Wherever a method is named below, the value is a machine-learned estimate of what it would give, not a calculation or measurement. Some random noise has been added.

Based on surrogate HSE06, the binding energy (positive if they attract) (between neutral defects) for a missing S atom complexed with an interstitial Zn atom in 2H-moly disulfide (P63/mmc) is estimated at about 2.20 eV.
Property: segregation energy per atom (most stable interface position minus a position inside the semiconductor); system: Ga substituting for Si where YIn (relaxed from COD 1539397) meets Si(111) (remark: an idealized interface); surrogate r2SCAN value: about -1.04 eV.
At the surrogate r2SCAN level, the segregation energy (best interface site versus semiconductor bulk, negative values favour pile-up) for an extra B atom between lattice sites at the boundary between SiGe(100) and a film of a-Y2O3 (remark: an idealized interface; a learned potential made the glass) is -2.1 eV.
In surrogate r2SCAN, the interfacial work of separation associated with the CuAu(101)/ZrO2(001) (tetragonal zirconia type) boundary decorated with B at an areal density of 11.6 nm^-2 (remark: not checked against measurements) is 1.4 J/m^2.
The surrogate HSE06 functional places the binding energy of the added interstitial for the Sc_i defect added to the vacancy-centred BV cluster in diamond cubic silicon (remark: all defects neutral) at 4.2 eV.
The surrogate HSE06 value of the total binding energy (neutral cluster relative to all its separate neutral parts, positive if bound) for a vacancy with three As and one N on neighbouring lattice sites in diamond-cubic Ge (Fd-3m) is 6.6 eV.
The E_bind for neutral defects (energy released on pairing) obtained with surrogate HSE06 for an O interstitial complexed with a Na interstitial in zinc-blende SiGe (ordered arrangement of the alloy atoms) is 1.20 eV.
According to surrogate HSE06, the total binding energy (fully separated minus clustered, neutral charge states throughout) for a cluster of one Al and three C substituted next to a vacancy in Si equals 2.5 eV.
Density functional theory with surrogate r2SCAN puts the separation energy per unit area (after relaxation, impurity kept on the side that minimizes the energy) for the Cu(111)/rock salt-type TiN(110) junction incorporating 7.9e14 Zr atoms per square centimetre (remark: not checked against measurements) at about 3.12 J/m^2.
This section concerns substitutional As on the Si site at an interface site in the YGa6/Si(100) stack (remark: an idealized interface), whose best-site segregation energy (interface minus semiconductor interior) in surrogate r2SCAN is -0.9 eV.
